Surrogate-model predictions

Q: What does surrogate DFT-HSE06 give for a complex of As substituting for Hf and Zr substituting for Hf in HfO₂ (Pca2₁, No. 29)?
A: The pairing energy for Fermi level at the host's own trapped hole's level (energy cost of separating the pair) is 0.05 eV.

Task: estimate the ML-predicted DFT-HSE06 result for a complex of Ga substituting for Cd and Zn substituting for Cd in zinc blende CdTe.
Answer: pairing energy for (Ga_{Cd}–Zn_{Cd})⁺ formed from Ga_{Cd}⁺ + Zn_{Cd}⁰ (energy cost of separating the pair) 0.07 eV

Q: What does surrogate DFT-HSE06 give for a F-vacancy complex in cubic diamond (C)?
A: The pairing energy for (F_{C}–V_{C})³⁻ formed from F_{C}²⁻ + V_{C}⁻ (energy cost of separating the pair) is 3.38 eV.

Task: estimate the surrogate DFT-HSE06 result for a complex of P substituting for O and the Li interstitial in alpha-Al₂O₃.
Answer: pairing energy for EF = Ev + Eg/2 (energy cost of separating the pair) 0.86 eV

Task: estimate the ML-estimated DFT-HSE06 result for a complex of K substituting for Ti and N substituting for O in anatase TiO₂.
Answer: pairing energy for (K_{Ti}–N_{O})⁻ formed from K_{Ti}³⁻ + N_{O}²⁺ (energy cost of separating the pair) 1.22 eV

Task: estimate the ML-predicted DFT-HSE06 result for a complex of Te substituting for O and the Ni interstitial in m-ZrO₂.
Answer: pairing energy for (Te_{O}–Niᵢ)²⁺ formed from Te_{O}⁰ + Niᵢ²⁺ (energy cost of separating the pair) 0.74 eV

Task: estimate the ML-DFT-HSE06 result for a complex of Na substituting for Cu and Te substituting for O in cuprite (Cu₂O).
Answer: pairing energy for (Na_{Cu}–Te_{O})²⁺ formed from Na_{Cu}⁰ + Te_{O}²⁺ (energy cost of separating the pair) 0.59 eV

Task: estimate the estimated DFT-HSE06 result for P on O's site next to interstitial Fe in HfZrO4 (Pc) (an ordered alloy).
Answer: pairing energy for EF = Ev + Eg/2 (energy cost of separating the pair) 1.12 eV

Q: What does surrogate DFT-HSE06 give for a complex of F substituting for O and Sb substituting for Zn in wurtzite ZnO (P6₃mc, No. 186)?
A: The pairing energy for (F_{O}–Sb_{Zn})⁺ formed from F_{O}⁺ + Sb_{Zn}⁺ + e⁻ (energy cost of separating the pair) is 0.19 eV.

Q: What does ML-predicted DFT-HSE06 give for Zr on Ga's site next to interstitial N in wurtzite GaN (P63mc)?
A: The pairing energy for (Zr_{Ga}–Nᵢ)²⁺ formed from Zr_{Ga}⁺ + Nᵢ⁺ (energy cost of separating the pair) is -0.47 eV.

Q: What does ML-predicted DFT-HSE06 give for a complex of substitutional Cd and the Cr interstitial in diamond cubic Si (Fd3̄m, No. 227)?
A: The pairing energy for (Cd_{Si}–Crᵢ)⁺ formed from Cd_{Si}⁰ + Crᵢ⁺ (energy cost of separating the pair) is 1.21 eV.

Q: What does estimated DFT-HSE06 give for a complex of Al substituting for B and Cl substituting for N in hexagonal BN?
A: The pairing energy for (Al_{B}–Cl_{N})⁻ formed from Al_{B}⁻ + Cl_{N}⁰ (energy cost of separating the pair) is 2.9 eV.